crystal & space group & system & theory & remark & result \\
\hline
BaS2 & I4/mcm & at 300 K & ML-r2SCAN+rVV10 & - & isotopically pure lattice thermal conductivity 3 W/(m K) \\
melt-quenched amorphous Si0.662C0.338:H (32 at.% H, 2.045 g/cm3) & - & - & ML-r2SCAN meta-GGA & a learned potential made the glass & static dielectric constant 9 \\
orthorhombic MgN2H6Br2 & Pnma & - & ML-HSE06 hybrid DFT & - & electronic permittivity 2.7 \\
trigonal ZrCr2CsO8 & P-3m1 & - & ML-HSE06 hybrid DFT & - & predicted band gap 0.0 eV \\
orthorhombic Al5Mg7Ba & Imm2 & - & ML-r2SCAN meta-GGA & - & predicted band gap 0.0 eV \\
Mn2CoIr6Ga2Ge & P-3m1 & neutral Ir vacancy, Ir-rich & ML-r2SCAN meta-GGA & - & formation energy 0.3 eV \\
hexagonal Al2Zn2S5 & P6_3mc & - & ML-r2SCAN+rVV10 & - & shear modulus 31 GPa \\
Ra(BF4)2 & C2/m & (30-1) surface, from the bulk band edges & ML-HSE06 hybrid DFT & - & ionization potential 11.2 eV \\
cubic AgAc & Pm-3m & (211) slab & ML-r2SCAN meta-GGA & - & surface energy 0.8 J/m² \\
interface of β-Al0.25In0.5Ga1.25O3 with β-In0.25Al0.75GaO3, coherently strained to (−201)-oriented β-AlIn0.25Ga0.75O3 & - & - & an ML model of a dielectric-dependent hybrid + SOC & this method failed a lab check & electron barrier from the first layer into the second 0.6 eV \\
TiO2-terminated BaTiO3(001) covered by Fe(110) & - & - & ML-r2SCAN+rVV10 with HSE06 band edges & - & electron barrier 0.0 eV \\
Cs2ZnPb & Cmcm & (100) surface & ML-r2SCAN+rVV10 & - & ionization potential 1.5 eV \\
YbSi2(11-21) (P6/mmm)/ScPO4(110) (I4_1/amd) stack & - & - & ML-r2SCAN+rVV10 with HSE06 band edges & this method failed a lab check & electron barrier 1.5 eV \\
Ti2N on diamond(111) & - & - & ML-r2SCAN meta-GGA & - & interface energy 3.2 J/m² \\
melt-quenched amorphous Ga–Si–As–Se (13 at.% Ga, 21 at.% Si, 18 at.% As and 48 at.% Se) & - & - & ML-r2SCAN+D3 & a learned potential made the glass & predicted gap without tail states 1.9 eV \\
interface of Zn0.25Mg0.75S0.75Se0.25 with Ga0.875Al0.125As, coherently strained to (001)-oriented InP & - & - & ML-HSE06 + SOC & this method failed a lab check & electron barrier from the first layer into the second -0.6 eV \\
tetragonal ReCs2Br2Cl4 & I4/mmm & - & ML-r2SCAN+rVV10 & - & mean electron effective mass 5 electron masses \\
tetragonal AlYSb & P4/nmm & - & ML-r2SCAN meta-GGA & - & predicted band gap 0.0 eV \\
interface of Ga0.75In0.25P with AlP, coherently strained to (001)-oriented GaAs & - & - & ML-HSE06 + SOC & this method failed a lab check & electron barrier from the first layer into the second -0.5 eV \\
monoclinic V9Hf3GeB3C4 & C2/m & - & ML-r2SCAN meta-GGA & - & formation energy -0.7 eV per atom \\
orthorhombic CuBi2KS4 & Cmc2_1 & (130) slab & ML-r2SCAN+rVV10 & - & ionization potential 4.3 eV \\
monoclinic Pd2Zr13HfBa3S26 & P2_1/m & - & ML-r2SCAN meta-GGA & - & plasma frequency 1.3 eV \\
monoclinic K2Na3Si5Ag5Te15 & Cc & - & ML-r2SCAN meta-GGA & - & predicted band gap 1.4 eV \\
MgGa2O4 & P-3m1 & (0001) surface & ML-r2SCAN meta-GGA & - & ionization potential 6.6 eV \\